Estimated by a model fitted to DFT

At the ML-HSE06 level, the Mo_Ga-F_i complex in β-Ga2O3 shows a binding energy (positive if they attract) (Mo_Ga(+1) + F_i(-1) → Mo_Ga–F_i(0)) of 0.76 eV. At the surrogate r2SCAN level, interstitially diffusing W in charge state 0 in Al2O3 (space group C2/m) (θ-phase) shows a hopping barrier for long-range diffusion of 0.94 eV. At the surrogate HSE06 level, Cl on O's site next to Zn on In's site in bixbyite In2O3 (remark: shallow levels aren't counted) shows a +1/0 thermodynamic level (from VBM) of 0.39 eV. At the ML-predicted HSE06 level, Ge on the La sublattice and P on the La sublattice side by side in hexagonal La2O3 (space group P-3m1) (remark: shallow levels aren't counted) shows a thermodynamic charge transition level (-3/-5) from the valence band of 4.71 eV.